A machine-learned model estimated all of the following values to approximate the stated functional; they are not calculations or measurements. Some random noise has been added.

Next is Y on Ge's site next to interstitial Cu in diamond-cubic Ge (Fd-3m), where surrogate DFT-HSE06 puts the binding energy (positive if they attract) (between neutral defects) at 2.6 eV.
Note that the surrogate DFT-HSE06 attachment energy (one extra neutral interstitial joining a neutral cluster, positive if bound) for a single Ag interstitial attached to a vacant site bordered by three Al in substitutional positions in α-germanium is 3.1 eV.
Estimated E_bind (isolated defects minus complex) for neutral pair from neutral constituents for substitutional Re complexed with a Hf interstitial in α-germanium (surrogate DFT-HSE06): about 2.3 eV.
Going by surrogate DFT-HSE06, the binding energy (positive if they attract) (between neutral defects) for the (Agᵢ–H_Ge) defect complex in Ge should be about 2.2 eV.
Surrogate DFT-HSE06 total cluster binding energy for a complex of one vacancy and one Ga and one N on adjoining lattice sites in diamond cubic Si (Fd-3m) (remark: all defects neutral): 3.6 eV.
According to surrogate DFT-HSE06, the attachment energy (one extra neutral interstitial joining a neutral cluster, positive if bound) for an interstitial Mo atom trapped by a cluster of one Sb substituted next to a vacancy in elemental silicon equals about 2.2 eV.
